These calculated values have been blurred a little, so none is exact.

Method: approximate hybrid DFT (HSE06); property: transition level below conduction band (+2/+1); structure: the complex formed by a substitutional As impurity at the Si site and a N interstitial in 4H-carborundum; value: about 2.54 eV.
The binding energy (positive if they attract) (Fermi level at the valence band's top) for the complex formed by a substitutional Y impurity at the Al site and a H interstitial in α-aluminum(III) oxide, according to approximate hybrid DFT (HSE06), is about 0.32 eV.
The approximate DFT (r2SCAN) data give the lowest energy found relative to the nearest pair (charge +3, 3.96 Å apart) for the complex formed by a substitutional Ta impurity at the Zr site and a missing O atom in monoclinic zirconium(IV) oxide (P21/c, no. 14) as about -0.07 eV.
With approximate HSE06+SOC, the shift of the electron barrier for Se substituting for Si in atomic layer 2 of the interface between amorphous Co0.50Si0.50 and Si (site 4, coordinated by 1 Co and 4 Si, sample 2) is -0.7 eV.
The approximate DFT (r2SCAN) value of the top of the highest hop in which the guest moves for Cd migration by the vacancy mechanism in CaF2 (Fm-3m, fluorite-type, on Ca's site, paired with a vacancy of Ca, charge -2) is about 1.98 eV.
For the solute-vacancy binding energy (positive if they attract) for diffusion of the W(Ti)-V(Ti) complex in hcp titanium (P63/mmc, no. 194), the approximate DFT (r2SCAN) value is 0.1 eV.
The shift of the electron barrier obtained with approximate r2SCAN (VASP, relaxed) for As for Ge in plane 1 (site 2, with 2 Ge and 2 Si as neighbours) at a contact of amorphous Ti0.50(Si,Ge)0.50 on Si0.5Ge0.5, sample 7 is about -0.4 eV.
The short answer is that the approximate HSE06+SOC hole barrier from the first layer into the second for GaAs/In0.3125Ga0.6875As0.1875P0.8125 on GaAs(001) is 0.37 eV.
The short answer is that the approximate r2SCAN+rVV10 work of separation for Pm-3m TbHg(110) on Ima2 Ca2Ga2O5(010) (remark: this method failed a lab check: work of separation) is about 2.27 J/m².
Within the approximate r2SCAN+rVV10 with HSE06 band edges approximation, the hole barrier for single-layer InSe supported on Ag(111) (remark: this method failed a lab check: a barrier's change between two contacts, against spectra) takes the value 2.0 eV.
This section concerns the complex formed by a substitutional Al impurity at the Si site and a substitutional vanadium impurity at the Si site in 4H-carborundum, whose binding energy (positive if they attract) (between neutral defects) in approximate hybrid DFT (HSE06) is 1.78 eV.
The approximate DFT (r2SCAN) value of the migration barrier (along [0 1 0]) for migration of the Mo interstitial in β-gallium sesquioxide (C2/m, no. 12, q=+2, unpaired electrons: 2) (remark: In r2SCAN a form with the displaced host atom further from the guest, or the host further rearranged, lies up to 0.3 eV below the lowest compact form) is about 1.92 eV.
Q: What is the approximate HSE06+SOC hole barrier from the first layer into the second for CdSe0.375Te0.625/Cd0.3125Mg0.6875S0.125Te0.875 on CdTe(110)? A: about 0.25 eV.
Checked the approximate hybrid DFT (HSE06) migration barrier (in all three dimensions) for diffusion of the Cd(Ca)-V(Ca) complex in fluorite-type calcium difluoride (Fm-3m, no. 225, q=-2) and got about 2.36 eV.
For Al substituting for Si in atomic layer 2 of the interface between amorphous Ti0.62Si0.38 and Si (site 3, coordinated by 1 Ti and 4 Si, sample 1), we find the approximate r2SCAN (VASP, relaxed) shift of the electron barrier to be 0.3 eV.
